Rough figures, taken from calculations and perturbed at random.

In this work, the barrier height for holes going from AlAs0.875P0.125 to In0.0625Ga0.9375As for the junction between AlP0.125As0.875 and Ga0.9375In0.0625As, coherently strained to (001)-oriented GaAs at the approximate HSE06 + spin-orbit coupling level is about -0.74 eV.
The charge-state transition level (0/2-) referenced to the VBM that approximate DFT (r2SCAN) assigns to the lanthanum-lanthanum pair (La_Hf–La_Hf) in HfZrO4 (No. 7, compositionally ordered alloy) (remark: the host may rearrange around La_Hf–La_Hf(0); La_Hf–La_Hf(-2) can rearrange into a lower defect; La_Hf–La_Hf can rearrange into a lower defect) is about 0.35 eV.
Going by approximate DFT (r2SCAN), the E(d = 4.52 Å) − E(nearest pair) for q = 0 (lowest found) for the tellurium-zinc pair (Te_Si–Zn_Si) in Si-I should be about 1.33 eV.
For a system consisting of PdSe2 on TiNBr (remark: unreliable, as it has next to no gap; this method failed a lab check: barrier for holes), the approximate r2SCAN+rVV10 with HSE06 band edges barrier height for holes going from TiNBr to PdSe2 is -1.0 eV.
Our approximate hybrid DFT (HSE06) estimate of the binding energy of the complex for Fermi energy at mid-gap (> 0 is attractive) for Sr on La's site next to Zr on La's site in hexagonal La2O3 (P-3m1) is about 0.27 eV.
Method: approximate hybrid DFT (HSE06); property: energy change on moving from the main interface site to an interstitial site in the interior of GaP; structure: the bromine interstitial defect at the interface formed by GaP on the (001) face of silicon (1.69·10¹⁴ at./cm²); value: 0.44 eV.
For reference, the approximate DFT (r2SCAN) metastable charge-state transition level (-/2-) referenced to the VBM for the sulfur-nitrogen pair (S_N–N_i) in w-AlN (remark: the host may rearrange around S_N–N_i(-2)) is 3.32 eV.
For the charge-state transition level (-/2-) referenced to the VBM of the gallium-gallium pair (Ga_Si–Ga_Si) in α-quartz SiO2, approximate hybrid DFT (HSE06) yields about 3.4 eV.
Approximate hybrid DFT (HSE06) puts the energy change on moving from the main interface site to an interstitial site in the interior of Si0.5Ge0.5 for the bromine interstitial defect at the interface formed by Si0.5Ge0.5 on the (001) face of silicon (1.69·10¹⁴ at./cm²) (remark: the alloy is an ordered stand-in) at about -0.01 eV.
In the case of PbSnO3/Ca0.5Pb0.5ZrO3 on YInO3(001), the barrier height for holes going from PbSnO3 to Ca0.5Pb0.5ZrO3 from approximate dielectric-dependent hybrid + spin-orbit coupling is about -0.51 eV.
